These calculated values have been blurred a little, so none is exact.

For Al on Ge's site next to Si on Ge's site in diamond-cubic Ge (Fd-3m), we find the approximate DFT (r2SCAN) relative energy of the most stable configuration found at 4.01 Å separation (q = -1, closest pair set to zero) to be 0.1 eV.
For the silicon-carbon pair (Si$_\text{Ge}$–C$_\text{Ge}$) in alpha-Ge, we find the approximate DFT (r2SCAN) relative energy of the most stable configuration found at 4.01 Å separation (q = 0, closest pair set to zero) to be -0.06 eV.
Question: For the strontium-carbon pair (Sr$_\text{Hf}$–C$_\text{O}$) in monoclinic ZrHfO$_{4}$ (Pc, an ordered alloy), what is the relative energy of the most stable configuration found at 4.24 Å separation (q = -4, closest pair set to zero) in approximate DFT (r2SCAN)? Answer: -0.8 eV.
The approximate DFT (r2SCAN) functional places the relative energy of the most stable configuration found at 3.98 Å separation (q = -1, closest pair set to zero) for the titanium-fluorine pair (Ti$_\text{Mo}$–F$_\text{S}$) in 2H-MoS$_{2}$ at about 0.8 eV.
The value we adopt for the approximate DFT (r2SCAN) relative energy of the most stable configuration found at 4.98 Å separation (q = +2, closest pair set to zero) of the vacancy-tin pair (V$_\text{O}$–Sn$_\text{Hf}$) in baddeleyite-type HfO$_{2}$ is about 0.60 eV.
Our approximate DFT (r2SCAN) estimate of the relative energy of the most stable configuration found at 4.28 Å separation (q = -2, closest pair set to zero) for F on O's site next to a vacancy of In in bixbyite In2O3 (Ia-3) is 0.95 eV.
Entry for W on Mo's site next to a vacancy of S in 2H-MoS2 (P63/mmc): approximate DFT (r2SCAN) relative energy of the most stable configuration found at 3.98 Å separation (q = 0, closest pair set to zero) = -0.1 eV.
Using approximate DFT (r2SCAN), we find that the relative energy of the most stable configuration found at 4.06 Å separation (q = -2, closest pair set to zero) for the nitrogen-lanthanum pair (N$_\text{O}$–La$_\text{Zr}$) in zircon-type ZrSiO$_{4}$ is about -0.34 eV.
The short answer is that the approximate DFT (r2SCAN) relative energy of the most stable configuration found at 3.92 Å separation (q = 0, closest pair set to zero) for the tin-nitrogen pair (Sn$_\text{Ga}$–N$_\text{O}$) in monoclinic ZnGaInO$_{4}$ (P2/m, an ordered alloy) is about 0.6 eV.
Modelling the nitrogen-aluminum pair (N$_\text{O}$–Al$_\text{Hf}$) in orthorhombic HfO$_{2}$ (Pca2$_{1}$) with approximate DFT (r2SCAN), one finds that the relative energy of the most stable configuration found at 4.42 Å separation (q = -2, closest pair set to zero) is 0.1 eV.
The approximate DFT (r2SCAN) value of the relative energy of the most stable configuration found at 4.57 Å separation (q = +2, closest pair set to zero) for the tin-sulfur pair (Sn$_\text{Zn}$–S$_\text{O}$) in B4 ZnO is about 0.0 eV.
The approximate DFT (r2SCAN) functional places the relative energy of the most stable configuration found at 3.73 Å separation (q = +3, closest pair set to zero) for the germanium-fluorine pair (Ge$_\text{Ga}$–F$_\text{N}$) in wurtzite GaN at -1.01 eV.
The relative energy of the most stable configuration found at 4.81 Å separation (q = -2, closest pair set to zero) that approximate DFT (r2SCAN) assigns to the tantalum-phosphorus pair (Ta$_\text{W}$–P$_\text{Se}$) in 2H-WSe$_{2}$ is about -0.5 eV.
If approximate DFT (r2SCAN) is used for the sulfur-boron pair (S$_\text{N}$–B$_\text{Al}$) in wurtzite AlN, the resulting relative energy of the most stable configuration found at 3.08 Å separation (q = +1, closest pair set to zero) is 1.54 eV.
Our approximate DFT (r2SCAN) estimate of the relative energy of the most stable configuration found at 4.18 Å separation (q = -2, closest pair set to zero) for the scandium-nitrogen pair (Sc$_\text{Hf}$–N$_\text{O}$) in ferroelectric orthorhombic HfO$_{2}$ is -0.22 eV.
Note on the lithium-fluorine pair (Li$_\text{Mg}$–F$_\text{O}$) in rock-salt MgO: relative energy of the most stable configuration found at 3.64 Å separation (q = 0, closest pair set to zero) with approximate DFT (r2SCAN) is about 0.6 eV.
The entry for the nitrogen-gallium pair (N$_\text{O}$–Ga$_\text{Zn}$) in wurtzite ZnO (P6$_{3}$mc) records the approximate DFT (r2SCAN) relative energy of the most stable configuration found at 3.79 Å separation (q = 0, closest pair set to zero) as about 0.51 eV.
The approximate DFT (r2SCAN) functional places the relative energy of the most stable configuration found at 4.56 Å separation (q = -3, closest pair set to zero) for the magnesium-lanthanum pair (Mg$_\text{Zr}$–La$_\text{Zr}$) in monoclinic ZrO$_{2}$ at about 0.1 eV.
